Machine-learning estimates, not calculations

compound; space group; system; method; result
wurtzite GaN; -; Ba-on-Ga substitution with the Li interstitial as its nearest neighbour; surrogate HSE06; complex binding energy for total charge 0 0.78 eV
In0.5Ga0.5As, with In and Ga in alternate (001) planes (the real alloy is mostly random); -; nearest-neighbor pair of Re replacing an In atom and C replacing an As atom; surrogate HSE06; binding energy evaluated at the valence band's top 0.57 eV
zinc-blende CdTe; F-43m; Mn-on-Cd substitution with a single Fe interstitial as its nearest neighbour; ML-estimated HSE06; binding energy associated with Mn_Cd(0) + Fe_i(+1) → Mn_Cd–Fe_i(+1) 0.48 eV
bixbyite In2O3; -; Sb substituting for In and the Ge_In substitutional defect on neighbouring sites; ML-predicted HSE06; charge-neutral pair binding energy -0.58 eV
zinc-blende AlAs; -; Se_As-H_i complex; ML-estimated HSE06; binding energy when E_F lies at the valence band's top -0.41 eV
germanium; -; Pd_Ge-Si_Ge pair; surrogate HSE06; binding energy (positive if they attract) (Pd_Ge(-2) + Si_Ge(0) → Pd_Ge–Si_Ge(-2)) -0.07 eV
β-Ga2O3; -; single Fe interstitial next to interstitial Cr; estimated HSE06; energy lowering upon pairing, Cr_i(+2) + Fe_i(+1) → Cr_i–Fe_i(+3) -0.56 eV
monoclinic HfO2; -; Ag on Hf's site next to Si on Hf's site; ML-estimated HSE06; defect-pair binding energy for Ag_Hf(-1) + Si_Hf(0) → Ag_Hf–Si_Hf(-1) 1.13 eV
alpha-SnO; P4/nmm; nearest-neighbour configuration of a single Ga atom replacing Sn and one Na atom in an interstitial position; ML-estimated HSE06; binding energy of the complex formed via Ga_Sn(-1) + Na_i(+1) → Ga_Sn–Na_i(0) 0.42 eV
cubic GaAs; -; nearest-neighbour pair of substitutional As on the Ga site and the La_Ga substitutional defect; estimated HSE06; binding energy associated with As_Ga(+1) + La_Ga(0) → As_Ga–La_Ga(+1) 0.17 eV
cuprite Cu2O; -; Cu vacancy beside Re replacing a Cu atom; estimated HSE06; defect-pair binding energy for Re_Cu(+1) + v_Cu(-1) → Re_Cu–v_Cu(0) 0.81 eV
CaF2; Fm-3m; La on the Ca sublattice immediately neighbouring one Cd atom in place of a host Ca atom; ML-HSE06; binding energy at E_F = mid-gap 0.18 eV